| Crystal | Symmetry | Method | Intrinsic resistivity at 300 K [μΩ-cm] |
|---|---|---|---|
| NaCl-type NdTe | - | ML-DFT (r2SCAN) | 35.2 |
| RhPdBi₆ | #12 | ML-DFT (PBEsol) | 73 |
| Li₂Al₅Zn₂Cu₅Pd₅Au₅ | #166 | ML-DFT (r2SCAN) | 9.3 |
| Y₈Hf₇ | #225 | ML-DFT (r2SCAN) | 190 |